Crystal  Symmetry  Theory  Result
Sr4Zr3O10  I4/mmm  ML-DFT (r2SCAN)  hole effective mass 2.57 m0
MgPbOF₂  Cmcm  ML-r²SCAN+rVV10  hole effective mass 1.94 m0
Tb2Bi4Pb6Se15  P2/c  ML-r²SCAN+rVV10, without spin-orbit coupling, averaged at 300 K, over all directions  ⟨mh*⟩ 0.39 m0
NiULi₃P₂Cl₁₂F₆  P2₁/c  ML-r²SCAN+U+rVV10  hole effective mass 33 m0
Rb₂Se  P4/nmm  ML-r²SCAN+rVV10  hole effective mass 3.8 m0
Na₂Ba₃ZrP₄O₁₆  P-3  ML-DFT (r2SCAN)  hole effective mass 11.2 m0
C₆O₃N₆  P6₃/m  ML-r²SCAN+rVV10  hole effective mass 7.9 m0
Sn₂Cu₂TlScS₆  Pnma  ML-r²SCAN+rVV10  hole effective mass 1.18 m0
InAsS₄  P2₁/c  ML-r²SCAN+rVV10  hole effective mass 1.39 m0
Ca₅SrSb₄  C2/m  ML-r²SCAN+rVV10  hole effective mass 0.37 m0
AgTe2F11  Ima2  ML-DFT (r2SCAN)  hole effective mass 5.5 m0
Zr₃Zn₈Sb₄O₂₄  Cc  ML-DFT (r2SCAN)  hole effective mass 5.7 m0